Output of a DFT surrogate for possibly hypothetical materials (not calculations)

At the ML-r2SCAN+U level, NaCoH₂BP₂O₉ (space group P2₁/c) shows a predicted volume deformation potential of the minimum direct band gap of 0.60 eV. At the ML-HSE06+D3 level, AsPSe₃ (space group P2₁/c) shows a predicted E_g^SOC of 2.18 eV. At the ML-r2SCAN+U shifted to the HSE06 gap level, Ba₂FeO₃ (space group Immm) shows a birefringence Δn at 589 nm of 0.197. According to ML-r2SCAN meta-GGA, Ba₇Cd₂Ga₁₀Au₄ (space group P3̄m1) has an unscreened Drude plasma energy of 2.51 eV.